Estimates from a network trained on simulations:

Within ML-r²SCAN+rVV10, Re(0001) in contact with TiN(110) (remark: this method failed a lab check) is found to have a work of separation of 4.02 J/m².

Within ML-HSE06 + spin-orbit coupling, the AlAsSb (18.75% Sb)/InAlAs (81.25% In) heterojunction, pseudomorphic on In0.5625Al0.4375As0.3125P0.6875(001) (remark: this method failed a lab check) is found to have a hole barrier from the first layer into the second of -0.34 eV.

Within ML-HSEsol, Sr2GaTaO6 (strontium gallium tantalate) (P4/mcc) is found to have a predicted band gap of 5.12 eV.

Within ML-r²SCAN with HSE06's shift, amorphous Ta0.91Sr0.09OxNy (N/(N+O) = 0.59) (remark: a learned potential made the glass; this method failed a lab check) is found to have a predicted Tauc gap of 3.08 eV.

Within ML-RPBE, the (010) facet of Nb2Ga2Ni4N2O9 (P2_1) is found to have an adsorption energy of H by RPBE of -0.50 eV.

Within ML-r2SCAN, amorphous Ge32Te34Se34 (remark: a learned potential made the glass) is found to have a static dielectric constant of 15.5.

V3TeCl4N3 (P1) was studied in ML-r²SCAN+U+rVV10, where its hole mass equals 3.22 m_e.

Within ML-r2SCAN, amorphous SiO2/HfO2 with a mixed-oxide dipole layer (50% Sc, 50% V) (remark: a learned potential made the glass; this method failed a lab check; the HfO2 is largely crystalline) is found to have a threshold shift of -0.157 V.

Within ML-HSE06, LaAsO4 (lanthanum orthoarsenate) (C2/c) is found to have a formation energy of -2.46 eV/atom.

Within ML-r²SCAN+U, one cobalt and one titanium atom with their lattice sites swapped in CoTi2S2(PS4)2 (P2_1/c) (charge: 0) is found to have an energy to exchange two nearby atoms of 1.29 eV.

amorphous Ge61S12Se17Si10 was studied in ML-r²SCAN+D3 (remark: a learned potential made the glass), where its predicted gap without tail states equals 1.33 eV.

Ra4Cu2Al2O9 (Fmmm) was studied in ML-r2SCAN, where its mean electron effective mass equals 4.9 m_e.

The (01-12) facet of Na2Ba2Ag15 (R-3m) was studied in ML-r2SCAN, where its surface energy equals 0.70 J/m2.

Within ML-PBEsol, the (001) surface of CsBaPdAl2 (P-1) is found to have a surface energy of 0.18 J/m2.

RaCaTi4O10 (P-1) was studied in ML-r²SCAN+rVV10, where its formation energy equals -3.42 eV/atom.

CsLiSiHgSe4 (Pm) was studied in ML-r²SCANh, where its formation energy equals -0.93 eV/atom.